Estimated by a model fitted to DFT

OsB<sub>2</sub>(210) (ruthenium diboride type) covered by TiAl(101) by ML-r2SCAN+rVV10 (remark: this method has passed no lab check, and failed one on pairs that react) -> work of separation (WoS) 3.95 J m⁻²